Formula & Symmetry & System & Method & Ionization potential (IP) [eV] \\
\hline
Ca2H3Cl & P-3m1 & (20-21) surface, from the bulk band edges & ML-r2SCAN & 3.72 \\
MgCdAsCl & I2$_{1}$2$_{1}$2$_{1}$, orthorhombic & (2 1 0)-oriented surface, from the bulk band edges & ML-HSE06 & 5.66 \\
Lu3SiO6 & R-3 & (21-34) surface, from the bulk band edges & ML-HSE06 & 3.93 \\
K2Li5ZrGe3Se10 & P1 & (100) surface, from the bulk band edges & ML-HSE06 & 5.16 \\
beta-iron(II) sulfate & - & (0 1 1)-oriented surface, from the bulk band edges & ML-r2SCAN+rVV10 & 6.60 \\
iridium(III) selenide & Pbcn, orthorhombic & (0 1 0)-oriented surface, from the bulk band edges & ML-HSE06 & 5.77 \\
Sr$_{5}$CaSe$_{6}$ & C2/m, monoclinic & (0 1 0)-oriented surface, from the bulk band edges & ML-HSE06 & 4.99 \\
melilite-type Sr$_{2}$MnGe$_{2}$O$_{7}$ & - & (1 1 0)-oriented surface, from the bulk band edges & ML-HSE06 & 5.38 \\